Approximate values: calculated results with some random noise added.

[approximate DFT (r2SCAN)] The highest saddle-point energy for solute jumps for migration of the Al_Rh–Va_Rh pair in Rh is 1.2 eV.
We consider substitutional B next to substitutional N in Si, for which the approximate hybrid DFT (HSE06) acceptor level (0/1-) below E_c is 0.5 eV.
Approximate hybrid DFT (HSE06) puts the barrier to long-range migration in three dimensions for interstitial Ru (Ru_i) diffusion in GaP (q=0, unpaired electrons: 2) at 0.82 eV.
Approximate DFT (r2SCAN) | interstitial He (He_i) diffusion in ZnO (q=0) | ΔE_m ([0 0 1] direction) | 1.22 eV
Method: approximate DFT (r2SCAN); property: segregation energy at the most favourable site; structure: Sb in Co at 650 K; value: about -1.12 eV.
For Hf-ended SrHfO3 (010) with an Ir (111) overlayer (remark: this method failed a lab check: a work of adhesion's change between two substrates), the ideal work of separation expected from approximate r2SCAN+rVV10 is 1.6 J m-2.
This section concerns migration of the Ga_Al–Va_Al pair in θ-Al2O3 (C2/m, monoclinic, q=-3), whose upper-bound migration energy E_m parallel to the (1 0 0) plane in approximate DFT (r2SCAN) is 2.34 eV.
At the approximate r2SCAN+rVV10 with HSE06 band edges level, the conduction band offset E_c(LuN) − E_c(ZnGeN2) for the LuN (100) (Fm-3m)/ZnGeN2 (010) (Pna21) heterointerface is -0.93 eV.
[approximate hybrid DFT (HSE06)] The E_seg (relative to bulk GaAs) for substitutional Mn on the Al or Ga site at the AlAs/GaAs(001) heterointerface (1.56×10¹⁴ atoms/cm²) is -0.01 eV.
The short answer is that the approximate hybrid DFT (HSE06) triple donor level (3+/2+) above E_v for substitutional In on the Ga site next to a vacant N site in GaN is 0.16 eV.
Result for substitutional C on the Ga site next to substitutional C on the N site in GaN, approximate hybrid DFT (HSE06) level, E_bind (neutral pair from neutral constituents, positive = bound): 3.47 eV.
If approximate hybrid DFT (HSE06) is used for Ga migration by the interstitial mechanism in Si (Fd-3m, diamond-cubic, charge +1), the resulting barrier to long-range migration in three dimensions is 1.27 eV.
Within the approximate DFT (r2SCAN) approximation, the ΔE_m ([0 0 1] direction) for interstitial Ni (Ni_i) diffusion in orthorhombic Si2N2O (Cmc21, orthorhombic, q=0) takes the value about 0.6 eV.
